rhombohedral TlSeO4F [R3, rhombohedral] was studied in ML-r²SCAN, of the electrons alone, at long wavelengths, where its real part of the refractive index equals 1.81. Within ML-HSE06, on the structure from r²SCAN, of the electrons alone, at long wavelengths, orthorhombic MoBiO3 [Cmcm, orthorhombic] is found to have a real part of the refractive index of 2.74. Within ML-HSE06, of the electrons alone, at long wavelengths, Rb2TiO3 [Cmcm] is found to have a real part of the refractive index of 1.74. Within ML-HSE, monoclinic Li2AgMnF6 [C2/m, monoclinic] is found to have a real part of the refractive index of 1.540. Zn2GaMoO5 [P3m1] was studied in ML-HSE, where its real part of the refractive index equals 2.06. Within ML-r²SCAN and HSE06, monoclinic Sr2Gd(BO3)2Cl [P2_1/m, monoclinic] is found to have a real part of the refractive index of 1.71. Within ML-r²SCAN+U and HSE06, monoclinic MgFeTaO5 [C2/c, monoclinic] is found to have a real part of the refractive index of 1.99. monoclinic Ac4Te3Se3 [Cm, monoclinic] was studied in ML-r²SCAN and r²SCAN+rVV10, where its real part of the refractive index equals 2.69. hexagonal SmAl3C3 [P6_3/mmc, hexagonal] was studied in ML-HSE, where its real part of the refractive index equals 3.16. RbTmZnTe3 [Cmcm] was studied in ML-HSE, where its real part of the refractive index equals 2.45. rhombohedral SnMg(BO3)2 [R-3, rhombohedral] was studied in ML-HSE06, on the structure from r²SCAN+U, of the electrons alone, at long wavelengths, where its real part of the refractive index equals 1.76. K2Na4La3Nb3O15 [P1] was studied in ML-r²SCAN, where its real part of the refractive index equals 1.88.